# Properties predicted by machine learning for materials that may not exist (not first-principles results)

When $\mathrm{V_{Sb}}$ in InAl$_4$Sb$_5$ [I$\bar{4}$, No. 82] is calculated with ML-hybrid DFT (HSE06) (remark: further charges may be stable), the E(+1/0) - E$_{VBM}$ is 0.66 eV.
We ran ML-hybrid DFT (HSE06) on $\mathrm{Cr_{Mg}}$ in Ag$_4$MgGe$_2$S$_7$ [Cc, No. 9] (remark: further charges may be stable) and found that its E(+1/0) - E$_{VBM}$ is 0.42 eV.
When $\mathrm{Cl_{Se}}$ in TlPt$_2$Se$_3$ [P$\bar{3}$m1, No. 164] is calculated with ML-r2SCAN with HSE06 band edges (remark: further charges may be stable), the E(+1/0) - E$_{VBM}$ is 0.53 eV.
When Ti vacancy in HfTiO4 [P63] is calculated with ML-hybrid DFT (HSE06) (remark: further charges may be stable), the E(+1/0) - E$_{VBM}$ is 1.37 eV.
We ran ML-hybrid DFT (HSE06) on $\mathrm{Mo_{As}}$ in arsenic(III) sulfide [P$\bar{1}$, No. 2] (remark: further charges may be stable) and found that its E(+1/0) - E$_{VBM}$ is 0.77 eV.
We ran ML-hybrid DFT (HSE06) on Ho on Ag's site in AgMg2GaS4 [I-42m] (remark: further charges may be stable; 4f levels left out) and found that its E(+1/0) - E$_{VBM}$ is 2.73 eV.
When $\mathrm{Se_{As}}$ in barium orthoarsenate [R$\bar{3}$m, No. 166] is calculated with ML-hybrid DFT (HSE06) (remark: further charges may be stable), the E(+1/0) - E$_{VBM}$ is 4.22 eV.
When $\mathrm{Si_{Sb}}$ in MgSnSb$_2$ [Pna2$_1$, No. 33] is calculated with ML-hybrid DFT (HSE06) (remark: further charges may be stable), the E(+1/0) - E$_{VBM}$ is 0.01 eV.
When Ce on Zn's site in Zn2SnGeN4 [Pmn21] is calculated with ML-hybrid DFT (HSE06) (remark: further charges may be stable), the E(+1/0) - E$_{VBM}$ is 1.99 eV.
We ran ML-r2SCAN with HSE06 band edges on Br on O's site in ZnInGaO4 [Cmcm] (remark: further charges may be stable) and found that its E(+1/0) - E$_{VBM}$ is 2.68 eV.
When interstitial Se in Hg4P2Se3 [P2221] is calculated with ML-hybrid DFT (HSE06) (remark: further charges may be stable), the E(+1/0) - E$_{VBM}$ is 0.47 eV.
When interstitial O in MgWO4 [Cc] is calculated with ML-hybrid DFT (HSE06) (remark: further charges may be stable), the E(+1/0) - E$_{VBM}$ is 1.47 eV.
When $\mathrm{N_{S}}$ in Ca$_5$PbS$_6$ [C2/m, No. 12] is calculated with ML-hybrid DFT (HSE06) (remark: further charges may be stable), the E(+1/0) - E$_{VBM}$ is 0.43 eV.
We ran ML-r2SCAN+rVV10 with HSE06 band edges on $\mathrm{H_{i}}$ in lithium tetracyanoborate [P$\bar{4}$3m, No. 215] (remark: further charges may be stable) and found that its E(+1/0) - E$_{VBM}$ is 4.43 eV.
When $\mathrm{F_{S}}$ in titanium trisulfide [P2$_1$/m, No. 11] is calculated with ML-r2SCAN+rVV10 with HSE06 band edges (remark: further charges may be stable), the E(+1/0) - E$_{VBM}$ is 0.99 eV.
We ran ML-r2SCAN with HSE06 band edges on $\mathrm{Si_{Ga}}$ in Mg$_2$GaPN$_4$ [Pmn2$_1$, No. 31] (remark: further charges may be stable) and found that its E(+1/0) - E$_{VBM}$ is 3.96 eV.
We ran ML-hybrid DFT (HSE06) on S on O's site in InGaO3 [R-3] (remark: further charges may be stable) and found that its E(+1/0) - E$_{VBM}$ is 1.34 eV.
When $\mathrm{V_{Au}}$ in auric sulfide [Fdd2, No. 43] is calculated with ML-r2SCAN with HSE06 band edges (remark: further charges may be stable), the E(+1/0) - E$_{VBM}$ is 0.29 eV.
We ran ML-hybrid DFT (HSE06) on $\mathrm{Ga_{i}}$ in normal spinel cobalt gallate (remark: further charges may be stable) and found that its E(+1/0) - E$_{VBM}$ is 3.91 eV.
We ran ML-hybrid DFT (HSE06) on $\mathrm{Sb_{Sn}}$ in copper magnesium tin selenide [I$\bar{4}$, No. 82] (remark: further charges may be stable) and found that its E(+1/0) - E$_{VBM}$ is 0.62 eV.
We ran ML-DD-RSH-CAM on Mo on V's site in YVO4 [I41/amd] (remark: further charges may be stable) and found that its E(+1/0) - E$_{VBM}$ is 4.58 eV.
When $\mathrm{Sn_{Bi}}$ in CaBi$_2$O$_4$ [C2/c, No. 15] is calculated with ML-DD-RSH-CAM (remark: further charges may be stable), the E(+1/0) - E$_{VBM}$ is 2.43 eV.
When $\mathrm{H_{i}}$ in palladium selenate [C2/c, No. 15] is calculated with ML-r2SCAN with HSE06 band edges (remark: further charges may be stable), the E(+1/0) - E$_{VBM}$ is 1.00 eV.
We ran ML-r2SCAN with HSE06 band edges on $\mathrm{N_{O}}$ in Sr$_4$Nb$_2$O$_9$ [P6$_3$/m, No. 176] (remark: further charges may be stable) and found that its E(+1/0) - E$_{VBM}$ is 1.81 eV.